Machine-learning estimates, not calculations

{"formula": "TiSi2(001) (Cmcm) grown on CrSb(10-10)", "xc": "ML-r²SCAN+rVV10", "work of separation (WoS) [J/m2]": 1.78}
{"formula": "CsAu(110) grown on AlInN2(100) [wurtzite (11-20)]", "xc": "ML-r²SCAN+rVV10", "work of separation (WoS) [J/m2]": 0.74}
{"formula": "V3S(100) grown on Hf5Si3(10-10)", "xc": "ML-r²SCAN+rVV10", "work of separation (WoS) [J/m2]": 3.95}
{"formula": "RhSi(110)–Al(111) interface", "xc": "ML-r²SCAN+rVV10", "remark": "this method has passed no lab check, and failed one on pairs that react", "interfacial cleavage energy [J/m2]": 2.26}
{"formula": "BaAg5(11-21) grown on Hf3Te2(001)", "xc": "ML-r²SCAN+rVV10", "work of separation (WoS) [J/m2]": 0.77}
{"formula": "YCuO2(10-10) grown on BaWO4(101)", "xc": "ML-r²SCAN+rVV10", "work of separation (WoS) [J/m2]": 0.6}
{"formula": "TiO2(101) (I41/amd) grown on KBrO3(11-20)", "xc": "ML-r²SCAN+rVV10", "work of separation (WoS) [J/m2]": 0.61}
{"formula": "Fm-3m TbAs(100) on P42/nmc HfO2(101)", "xc": "ML-r²SCAN+rVV10", "remark": "this method failed a lab check: work of separation", "work of separation (WoS) [J/m2]": 0.8}